Machine-learning estimates, not calculations

Pd (111) bonded to CoSi2 (111) by estimated r2SCAN+rVV10 (remark: this method has passed no lab check, and failed one on pairs that react) → work of separation 4.28 J/m^2
Ni2In3 (01-11) on a Ca4Sb2O (001) substrate by estimated r2SCAN+rVV10 (remark: this method failed a lab check: work of separation) → work of separation 0.97 J/m^2
Fm-3m YSe(100) on F-43m GaAs(110) by estimated r2SCAN+rVV10 (remark: this method failed a lab check: work of separation) → work of separation 1.08 J/m^2
ZnGeAs2 (110) on a PbTe (110) substrate by estimated r2SCAN+rVV10 → work of separation 0.55 J/m^2
Pm-3m MgPd(110) on I4/mcm Zr2Ni(101) by estimated r2SCAN+rVV10 → work of separation 2.81 J/m^2
Cu15Si4 (100) on a MgAg (100) substrate by estimated r2SCAN+rVV10 → work of separation 2.44 J/m^2
Ni3Se2 (10-11) on a t-ZrO2 (001) substrate by estimated r2SCAN+rVV10 (remark: this method failed a lab check: work of separation) → work of separation 0.47 J/m^2
R-3m Y2C(0001) on Pnma HfSi(110) by estimated r2SCAN+rVV10 → work of separation 2.12 J/m^2
P63/mmc Ru(10-10) on Fm-3m CaSe(100) by estimated r2SCAN+rVV10 (remark: this method failed a lab check: work of separation) → work of separation 1.98 J/m^2
Tl2O (0001) on an InN (0001)A substrate by estimated r2SCAN+rVV10 → work of separation 1.2 J/m^2
Fm-3m Ir(111) on P4/nmm BiOCl(001) by estimated r2SCAN+rVV10 (remark: this method failed a lab check: work of separation) → work of separation 0.48 J/m^2
P63/mmc PtSn(10-10) on Pnma NiGe(001) by estimated r2SCAN+rVV10 → work of separation 2.44 J/m^2
ZrH2 (101) on a CuInS2 (101) substrate by estimated r2SCAN+rVV10 (remark: this method failed a lab check: work of separation) → work of separation 1.47 J/m^2
Fm-3m Cu(110) on P-3m1 PtTe2(0001) by estimated r2SCAN+rVV10 → work of separation 1.51 J/m^2
Cd (0001) bonded to Pd2Si (0001) by estimated r2SCAN+rVV10 (remark: this method has passed no lab check, and failed one on pairs that react) → work of separation 2.07 J/m^2
NaRhO2 (10-14) on a Sr2TiO4 (001) substrate by estimated r2SCAN+rVV10 → work of separation 0.96 J/m^2
P21212 Pd7Se4(110) on P6/mmm NbB2(0001) by estimated r2SCAN+rVV10 → work of separation 4 J/m^2
ZnGa2O4 (110) on a Sr2NI (10-14) substrate by estimated r2SCAN+rVV10 → work of separation 1.17 J/m^2
TiSi2 (021) (Cmcm) on an YB2 (10-11) substrate by estimated r2SCAN+rVV10 → work of separation 2.42 J/m^2
Ba2OTe (001) on a MgI2 (0001) substrate by estimated r2SCAN+rVV10 → work of separation 0.23 J/m^2
P63/mmc Nb2GaC(0001) on P63/mmc PtSb(10-10) by estimated r2SCAN+rVV10 → work of separation 3.27 J/m^2
F-43m NiMnSb(111) on P2/c InTaO4(010) by estimated r2SCAN+rVV10 (remark: this method failed a lab check: work of separation) → work of separation 2.02 J/m^2
Co2AlSi2 (11-20) on a ZrOS (110) substrate by estimated r2SCAN+rVV10 (remark: this method failed a lab check: work of separation) → work of separation 1.37 J/m^2
YbSi2 (10-11) on a MoN (11-20) substrate by estimated r2SCAN+rVV10 → work of separation 2.63 J/m^2